Approximate values: calculated results with some random noise added.

What does approximate HSE06 give for the metastable transition level below conduction band (+1/0) of a pair made of a S-for-P substitution and a missing P atom (SP–VP) in indium phosphide (remark: the host may rearrange around S_P–v_P(0))? about 0.77 eV.
Evaluating the metastable transition level above valence band (-1/-2) for a pair made of a S-for-N substitution and a native N interstitial (S_N–N_i) in aluminum nitride (remark: the host may rearrange around S_N–N_i(-2)) with approximate HSE06 gives 3.9 eV.
For reference, the approximate r2SCAN+rVV10 with HSE06 band edges electron barrier from the lower sheet into the upper for an In2Se3-tet/TeO2 heterobilayer is about -1.34 eV.
The binding energy (positive if they attract) (between neutral defects) obtained with approximate HSE06 for a pair made of a missing Al atom and H at an interstitial site (v_Al–H_i) in theta-alumina is 5.8 eV.
Evaluating the metastable transition level below conduction band (+2/+1) for a pair made of a Ba-for-Hf substitution and a missing O atom (BaHf–VO) in monoclinic hafnium oxide (P21/c) (remark: the host may rearrange around Ba_Hf–v_O(+2); a lower state of Ba_Hf–v_O(+2) may be missing) with approximate HSE06 gives about 4.46 eV.
At the approximate r2SCAN+rVV10 with HSE06 band edges level, the valence offset (film less substrate) for Ba2ZrS4(001) grown on Pb3O4(100) is about 0.05 eV.
